Rough figures, taken from calculations and perturbed at random.

Estimated impurity-vacancy binding energy (positive for attraction) for Al-vacancy-assisted migration of Al-site Cr in Al (remark: The lowest form has the vacancy as far from the guest as the definition allows, so they may repel, and be kept together only by the definition) (approximate r2SCAN): about 0.05 eV.
Using approximate r2SCAN, we find that the impurity-vacancy binding energy (positive for attraction) for Zr migration by the vacancy mechanism in Au (Fm-3m, fcc, on Au's site, paired with a vacancy of Au) is about 0.22 eV.
This section concerns Ag-vacancy-assisted migration of Ag-site Al in Ag, whose impurity-vacancy binding energy (positive for attraction) in approximate r2SCAN is 0.10 eV.
For the impurity-vacancy binding energy (positive for attraction) for Ta-vacancy-assisted migration of Ta-site Ti in bcc Ta (Im-3m), the approximate r2SCAN value is 0.24 eV.
According to approximate r2SCAN, the impurity-vacancy binding energy (positive for attraction) for Pt-vacancy-assisted migration of Pt-site Co in Pt (remark: In r2SCAN the guest polarises the host, so that the supercell has 24 Bohr magnetons at the lowest form, and 20 at the saddle; The program warned of saddle_point at the lowest form or on the highest hop, so an electronic state may not be the lowest) equals about 0.0 eV.
Within the approximate r2SCAN approximation, the impurity-vacancy binding energy (positive for attraction) for Ru-vacancy-assisted migration of Ru-site Pt in Ru takes the value 0.26 eV.
For the impurity-vacancy binding energy (positive for attraction) of Al-vacancy-assisted migration of Al-site Sn in Al, approximate r2SCAN yields about 0.3 eV.
Approximate r2SCAN impurity-vacancy binding energy (positive for attraction) for Ru-vacancy-assisted migration of Ru-site Ta in Ru: 0.07 eV.
For a system consisting of Ni migration by the vacancy mechanism in Mo (Im-3m, bcc, on Mo's site, paired with a vacancy of Mo), the approximate r2SCAN impurity-vacancy binding energy (positive for attraction) is about 0.26 eV.
The approximate r2SCAN value of the impurity-vacancy binding energy (positive for attraction) for Sn migration by the vacancy mechanism in Ir (Fm-3m, fcc, on Ir's site, paired with a vacancy of Ir) is 0.44 eV.
We report the approximate r2SCAN impurity-vacancy binding energy (positive for attraction) for Ta-vacancy-assisted migration of Ta-site Si in bcc Ta (Im-3m) as about 0.5 eV.
